Estimated by a model fitted to DFT

Formula; Functional; Remark; Result
P4/mmm FePt(001) on Pmmn Cu3Ge(001); ML-predicted r2SCAN+rVV10; -; work of separation per unit area 3.52 J/m²
tetragonal Nb₃Si (110) grown on polar orthorhombic ZrO₂ (110); ML-predicted r2SCAN+rVV10; this method failed a lab check: work of separation; work of separation per unit area 2.57 J/m²
P42/mnm GeO2(110) on Fm-3m Mg2Si(110); ML-predicted r2SCAN+rVV10; -; work of separation per unit area 2.07 J/m²
orthorhombic PtGe₂ (110) grown on hexagonal Hf (0001); ML-predicted r2SCAN+rVV10; -; work of separation per unit area 3.42 J/m²
hexagonal Sc₅Si₃ (101̄0) grown on cubic Ca (110); ML-predicted r2SCAN+rVV10; -; work of separation per unit area 1.55 J/m²
rhombohedral HgIn (011̄2) grown on CsCl-type TiRe (100); ML-predicted r2SCAN+rVV10; -; work of separation per unit area 2.9 J/m²
cubic SrS (100) grown on rhombohedral RbSmS₂ (0001); ML-predicted r2SCAN+rVV10; -; work of separation per unit area 0.17 J/m²
trigonal Ta₂C (011̄1) grown on NaCl-type GdSb (100); ML-predicted r2SCAN+rVV10; -; work of separation per unit area 2.38 J/m²
3C-Ag (111) grown on tetragonal CuGaSe₂ (103); ML-predicted r2SCAN+rVV10; this method failed a lab check: work of separation; work of separation per unit area 1.08 J/m²
TiSi₂ (111) (Fddd) grown on Cu3Au-type VIr₃ (100); ML-predicted r2SCAN+rVV10; -; work of separation per unit area 4.68 J/m²
rock-salt NbN (100) grown on rhombohedral BiFeO₃ (112̄0); ML-predicted r2SCAN+rVV10; this method failed a lab check: work of separation; work of separation per unit area 2.15 J/m²
hexagonal Mg (0001) grown on cubic ZrB₁₂ (111); ML-predicted r2SCAN+rVV10; -; work of separation per unit area 4.11 J/m²
tetragonal ZrH₂ (101) grown on cubic Si (110); ML-predicted r2SCAN+rVV10; this method failed a lab check: work of separation; work of separation per unit area 2.17 J/m²
P6222 NbSi2(10-10) on P6/mmm ThNi2(10-11); ML-predicted r2SCAN+rVV10; -; work of separation per unit area 3.63 J/m²
Pb (111)/GaN (101̄0) (wurtzite type); ML-predicted r2SCAN+rVV10; this method failed its lab check; interface separation energy 0.95 J/m²
tetragonal BaCu₂O₂ (100) grown on cubic ZnFe₂O₄ (111); ML-predicted r2SCAN+rVV10; -; work of separation per unit area 1.27 J/m²